| formula | symmetry | theory | result |
|---|---|---|---|
| Pb3RuO7 | #102 | ML-r2SCAN, quasi-harmonic to first order | average linear CTE at 300 K (r2SCAN) 6.6 10⁻⁶/K |
| TlAlO2 | #227 | ML-r²SCAN | orientation-averaged linear expansion coefficient α(300 K) 8.1 10⁻⁶/K |
| V2S3O2 | #218 | ML-r2SCAN+rVV10 | orientation-averaged linear expansion coefficient α(300 K) 13.5 10⁻⁶/K |
| FeMgTe | P21/c | ML-r2SCAN, quasi-harmonic to first order | average linear CTE at 300 K (r2SCAN) 17.0 10⁻⁶/K |